# A fitted model's guesses

Compound, Space group, Theory, Remark, Result
junction between In0.6875Al0.0625Ga0.25As and In0.25Al0.75As0.875P0.125 grown on GaAs(001), -, ML-HSE06 + SOC, this method failed a lab check, band offset CBM(In0.25Al0.75As0.875P0.125) − CBM(In0.6875Al0.0625Ga0.25As) 0.63 eV
As2 Fe1 Hf4, Cmcm, ML-r²SCAN, -, ΔE_f -0.77 eV/atom